# Approximate values from a learned model for possibly hypothetical materials

GaZr–a-HfO2 interface, with 7 interfacial O atoms per nm²
functional: ML-r2SCAN
remark: a learned potential made the glass
unrelaxed work of separation: 3.31 J/m²

Lu3V–a-HfO2 interface
functional: ML-r2SCAN
remark: a learned potential made the glass
unrelaxed work of separation: 4.13 J/m²

Al3Ca on amorphous HfO2 with 7 O/nm² between them
functional: ML-r2SCAN
remark: a learned potential made the glass
unrelaxed work of separation: 2.99 J/m²

AgSr–a-ZrO2 interface, with 2 interfacial O atoms per nm²
functional: ML-r2SCAN
remark: a learned potential made the glass
unrelaxed work of separation: 2.78 J/m²